Approximate values: calculated results with some random noise added.

With exchange and correlation described by approximate DFT-r2SCAN, the (2+/-) level relative to the valence band maximum for a N–Ba defect pair (N(O)–Ba(Hf)) in monoclinic HfO₂ is 1.14 eV.
In this work, the 3D migration energy barrier E_m for vacancy-assisted diffusion of substitutional Sn on Co sites in fluorite-type CoSi₂ (remark: In r2SCAN the search met a form with two or more host atoms on other elements' sites, 1.5 eV under the path's top) at the approximate DFT-r2SCAN level is 3.3 eV.
Note that the approximate DFT-HSE06 migration energy along [0 1 0] for Sbᵢ diffusion in θ-Al₂O₃ (q = +5) is about 2.57 eV.
Approximate PBE0 pairing energy for Si(N)[-] + Si(N)[-] -> (Si(N)–Si(N))[2-] (isolated defects minus complex) for a Si–Si defect pair (Si(N)–Si(N)) in β-Si₃N₄ (No. 176): 0.6 eV.
The pairing energy for La(Al)[2+] + Si(Al)[+] -> (La(Al)–Si(Al))[3+] (isolated defects minus complex) that approximate PBE0 assigns to La on Al's site next to Si on Al's site in alpha-Al2O3 (R-3c) is about -0.26 eV.
Next is Ga on As's site next to O on As's site in zinc-blende GaAs (F-43m), where approximate DFT-HSE06 puts the (0/-) level relative to the valence band maximum at 0.48 eV.
Note that the approximate DFT-HSE06 pairing energy for neutral defects (isolated defects minus complex) for a H–Sn defect pair (Hᵢ–Sn(In)) in InGaZnO₄ (No. 10, ordered mixed crystal) is about -0.49 eV.
For vacancy-assisted diffusion of substitutional Sr on Zr sites in monoclinic ZrO₂ (q = -6) (remark: The guest and the vacancy have formal charges of one sign, so they may repel, and be kept together only by the definition), the upper-bound migration barrier for 2D percolation within the (1 0 0) plane expected from approximate DFT-r2SCAN is 3.67 eV.
Entry for the interface of In₀.₅Al₀.₀₆₂₅Ga₀.₄₃₇₅As₀.₇₅P₀.₂₅ with In₀.₃₁₂₅Al₀.₁₂₅Ga₀.₅₆₂₅As₀.₉₃₇₅P₀.₀₆₂₅ (substrate: InP(001)): approximate HSE06 + SOC E_v(In₀.₅Al₀.₀₆₂₅Ga₀.₄₃₇₅As₀.₇₅P₀.₂₅) - E_v(In₀.₃₁₂₅Al₀.₁₂₅Ga₀.₅₆₂₅As₀.₉₃₇₅P₀.₀₆₂₅) = about -0.23 eV.
For an O–F defect pair (Oᵢ–F(O)) in beta-Ga₂O₃ (remark: F_O–O_i(-1) has rearranged away from the named sites), the pairing energy for F(O)[+] + Oᵢ[2-] -> (F(O)–Oᵢ)[-] (isolated defects minus complex) at the approximate PBE0 level of theory is about 3.0 eV.
We consider a Sc–La defect pair (Sc(Ti)–La(Sr)) in tetragonal SrTiO₃ (remark: sensitive to the host's soft mode; the perfect host can distort, which the reference lacks), for which the approximate DFT-HSE06 pairing energy for neutral defects (isolated defects minus complex) is about 3.0 eV.
If you need the E(interstitial at interface) − E(main interface site) for an interfacial N_Ge or N_Si defect in the Si₀.₅Ge₀.₅/Si(111) heterostructure (1.95×10¹⁴ cm⁻²) (remark: another sort of site lies lower; the alloy is an ordered stand-in), approximate DFT-r2SCAN gives about -0.19 eV.
Entry for lanthanum in cobalt at 650 K: approximate DFT-r2SCAN E_seg,min = about -3.40 eV.
Checked the approximate r²SCAN+rVV10 with HSE06 band edges E_c(AlGaAs₂) - E_c(MoSe₂) for P-4m2 AlGaAs2(112) [zincblende (110)] on P63/mmc MoSe2(0001) and got about -0.16 eV.
System: the TaSi₂ (10-10) [P6₄22]/Nb₂O₅ (001) [C2/c] interface (remark: this method failed a lab check: a barrier's change between two metals on one substrate); functional: approximate r²SCAN+rVV10 with HSE06 band edges; Φ_Bn: 0.14 eV.
For a system consisting of Sb substituting for Ge or Si at the interface of Ge grown on Si₀.₂₅Ge₀.₇₅(001) (1.59×10¹⁴ cm⁻²) (remark: the alloy is an ordered stand-in), the approximate DFT-r2SCAN impurity segregation energy (interface minus bulk Si₀.₂₅Ge₀.₇₅) is 0.0 eV.
The entry for magnesium in tantalum at 850 K records the approximate DFT-r2SCAN free energy of grain boundary segregation as about -0.58 eV.
